# Neural-network predictions for materials that may not exist (not calculations)

Within ML-r2SCAN+rVV10 with HSE06 band edges, Ir(111) on AlN(10−10) (wurtzite structure) is found to have an n-type SBH of 3.46 eV. Ru(0001) on TeO2(100) (paratellurite structure) was studied in ML-r2SCAN+rVV10 with HSE06 band edges, where its n-type SBH equals 2.05 eV. TiAl(101) on NaTaO3(010) (orthorhombic perovskite structure) was studied in ML-r2SCAN+rVV10 with HSE06 band edges, where its n-type SBH equals 0.02 eV. Within ML-r2SCAN+rVV10 with HSE06 band edges, a Cu$_{3}$Au(111) coating on zircon-type YPO$_{4}$(100) is found to have an n-type SBH of 3.78 eV. a K(110) coating on HfO$_{2}$(100) (polar orthorhombic hafnia type) was studied in ML-r2SCAN+rVV10 with HSE06 band edges, where its n-type SBH equals 1.02 eV. Within ML-r2SCAN+rVV10 with HSE06 band edges, a Cu(001) coating on scheelite-type CaWO$_{4}$(001) is found to have an n-type SBH of 1.06 eV. Within ML-r2SCAN+rVV10 with HSE06 band edges, a Co(0001) coating on fluorite-type CeO$_{2}$(111) is found to have an n-type SBH of 0.77 eV. Within ML-r2SCAN+rVV10 with HSE06 band edges, a V(110) coating on ilmenite-type ZnTiO$_{3}$(0001) is found to have an n-type SBH of 0.71 eV. a CuZn(110) coating on wurtzite-type BeO(10$\bar{1}$0) was studied in ML-r2SCAN+rVV10 with HSE06 band edges, where its n-type SBH equals 5.27 eV. Within ML-r2SCAN+rVV10 with HSE06 band edges, a CoAl(110) coating on SiO$_{2}$(111) (α-cristobalite type) is found to have an n-type SBH of 4.55 eV. a TiAl(101) coating on fluorite-type BaF$_{2}$(110) was studied in ML-r2SCAN+rVV10 with HSE06 band edges, where its n-type SBH equals 2.37 eV. Within ML-r2SCAN+rVV10 with HSE06 band edges, an Ir(111) coating on BN(110) (zinc blende type) is found to have an n-type SBH of 3.31 eV. Within ML-r2SCAN+rVV10 with HSE06 band edges, a Cu(001) coating on scheelite-type HfGeO$_{4}$(001) is found to have an n-type SBH of 1.74 eV. a Mg(0001) coating on wurtzite-type AlN(10$\bar{1}$0) was studied in ML-r2SCAN+rVV10 with HSE06 band edges, where its n-type SBH equals 2.61 eV. an Al(111) coating on lithium niobate-type LiNbO$_{3}$(11$\bar{2}$0) was studied in ML-r2SCAN+rVV10 with HSE06 band edges, where its n-type SBH equals 0.59 eV. a Tl(0001) coating on Hf-terminated orthorhombic perovskite-type SrHfO$_{3}$(101) was studied in ML-r2SCAN+rVV10 with HSE06 band edges, where its n-type SBH equals 2.36 eV. a Pb(111) coating on C(110) (diamond type) was studied in ML-r2SCAN+rVV10 with HSE06 band edges, where its n-type SBH equals 4.11 eV. In(101) on CaCO3(10−14) (calcite structure) was studied in ML-r2SCAN+rVV10 with HSE06 band edges, where its n-type SBH equals 3.27 eV. Within ML-r2SCAN+rVV10 with HSE06 band edges, a Cr(110) coating on Zr-terminated orthorhombic perovskite-type SrZrO$_{3}$(101) is found to have an n-type SBH of 1.47 eV. Ni(001) on Y2Si2O7(110) (thortveitite structure) was studied in ML-r2SCAN+rVV10 with HSE06 band edges, where its n-type SBH equals 2.46 eV. Cu(001) on NaTaO3(010) (orthorhombic perovskite structure) was studied in ML-r2SCAN+rVV10 with HSE06 band edges, where its n-type SBH equals 0.40 eV. a CuAu(101) coating on bismite-type Bi$_{2}$O$_{3}$(010) was studied in ML-r2SCAN+rVV10 with HSE06 band edges, where its n-type SBH equals 1.41 eV. Sc(0001) on SiC(110) (zinc blende structure) was studied in ML-r2SCAN+rVV10 with HSE06 band edges, where its n-type SBH equals 0.61 eV. a Ta(110) coating on zircon-type YPO$_{4}$(100) was studied in ML-r2SCAN+rVV10 with HSE06 band edges, where its n-type SBH equals 3.20 eV.